Surrogate-model predictions

monoclinic zirconium dioxide (#14), cadmium substitutional on zirconium paired with a copper interstitial defect
functional: ML-HSE06
E_b (energy released on pairing) for (Cd_Zr-Cu_i)^+3 formed from Cd_Zr^0 + Cu_i^+3: 0.58 eV

h-boron nitride (#194), copper substitutional on boron paired with a hafnium substitutional on boron
functional: ML-estimated HSE06
E_b (energy released on pairing) for (Cu_B-Hf_B)^-2 formed from Cu_B^-2 + Hf_B^0: 0.96 eV

2H-molybdenum disulphide, chlorine substitutional on sulfur paired with a fluorine substitutional on sulfur
functional: surrogate HSE06
remark: shallow levels aren't counted
charge-state transition level (+1/0) referenced to the VBM: 0.62 eV

zinc-blende InP (F-43m), Sn on In's site next to interstitial N
functional: ML-predicted HSE06
E_b (energy released on pairing) for Fermi energy at the valence band edge: -0.22 eV